Estimates for ideal, clean interfaces

rhombohedral As(0001) on top of hexagonal Ti₂GaC(0001)
functional: ML-predicted r2SCAN+rVV10
work of separation (WoS): 2.82 J m⁻²

ZrSi2-type HfGe₂(010) on top of tetragonal Cu₂ZnGeSe₄(101)
functional: ML-predicted r2SCAN+rVV10
remark: this method failed a lab check: work of separation
work of separation (WoS): 1.87 J m⁻²

cubic KTaO₃(110) on top of hexagonal Si₃N₄(101̄0)
functional: ML-predicted r2SCAN+rVV10
work of separation (WoS): 1.73 J m⁻²

P-3m1 PdTe2(0001) on R3c BaB2O4(11-20)
functional: ML-predicted r2SCAN+rVV10
remark: this method failed a lab check: work of separation
work of separation (WoS): 0.42 J m⁻²

cubic NiAl(110) on top of rhombohedral BaTiO₃(112̄0)
functional: ML-predicted r2SCAN+rVV10
remark: this method failed a lab check: work of separation
work of separation (WoS): 1.29 J m⁻²

P63/mmc AuSn(10-10) on Fm-3m TaN(100)
functional: ML-predicted r2SCAN+rVV10
work of separation (WoS): 1.26 J m⁻²

rhombohedral SbI₃(0001) on top of orthorhombic La₃TaO₇(110)
functional: ML-predicted r2SCAN+rVV10
work of separation (WoS): 0.42 J m⁻²

bcc Mo(100) on top of monoclinic ZrTe₃(001)
functional: ML-predicted r2SCAN+rVV10
work of separation (WoS): 2.43 J m⁻²

orthorhombic V₃B₄(001) on top of half-Heusler YPtSb(100)
functional: ML-predicted r2SCAN+rVV10
remark: this method failed a lab check: work of separation
work of separation (WoS): 2.82 J m⁻²

P42/mnm IrO2(101) on Im-3m Cr(110)
functional: ML-predicted r2SCAN+rVV10
work of separation (WoS): 5.11 J m⁻²

CrB-type TaB(010) on top of tetragonal LaCuOS(001)
functional: ML-predicted r2SCAN+rVV10
remark: this method failed a lab check: work of separation
work of separation (WoS): 3.33 J m⁻²

cubic LaCd(110) on top of cubic KCl(110)
functional: ML-predicted r2SCAN+rVV10
remark: this method failed a lab check: work of separation
work of separation (WoS): 0.49 J m⁻²

bcc Na(100) on top of cubic BAs(100)
functional: ML-predicted r2SCAN+rVV10
remark: this method failed a lab check: work of separation
work of separation (WoS): 1.09 J m⁻²

cubic YMg(110) on top of cubic SiGe(110)
functional: ML-predicted r2SCAN+rVV10
remark: this method failed a lab check: work of separation
work of separation (WoS): 2.84 J m⁻²

Fm-3m Pt(100) on Pm-3m NdZn(110)
functional: ML-predicted r2SCAN+rVV10
work of separation (WoS): 4.49 J m⁻²

γ′-Cu₃Al(100) on top of cubic Cu₃Au(111)
functional: ML-predicted r2SCAN+rVV10
work of separation (WoS): 3.37 J m⁻²

Ca(111) coating on rock salt-type TaN(001)
functional: ML-predicted r2SCAN+rVV10
remark: this method has passed no lab check, and failed one on pairs that react
interfacial cleavage energy: 1.53 J m⁻²

Fm-3m RbH(110) on Pnma BaBr2(100)
functional: ML-predicted r2SCAN+rVV10
work of separation (WoS): 0.28 J m⁻²

Fm-3m LaMg3(111) on P63/mmc Ti(10-10)
functional: ML-predicted r2SCAN+rVV10
work of separation (WoS): 2.76 J m⁻²

cubic BaNbO₃(110) on top of cubic CrN(100)
functional: ML-predicted r2SCAN+rVV10
remark: this method failed a lab check: work of separation
work of separation (WoS): 1.35 J m⁻²

P63/mmc Dy(0001) on Pmn21 Cu2ZnSiS4(010)
functional: ML-predicted r2SCAN+rVV10
remark: this method failed a lab check: work of separation
work of separation (WoS): 1.92 J m⁻²

tetragonal MnF₂(100) on top of monoclinic Sc₂Si₂O₇(010)
functional: ML-predicted r2SCAN+rVV10
work of separation (WoS): 0.88 J m⁻²

1T-PtTe₂(0001) on top of trigonal Ta₂C(0001)
functional: ML-predicted r2SCAN+rVV10
work of separation (WoS): 2.19 J m⁻²

I-4 Ni3P(100) on Fm-3m Au(110)
functional: ML-predicted r2SCAN+rVV10
work of separation (WoS): 2.65 J m⁻²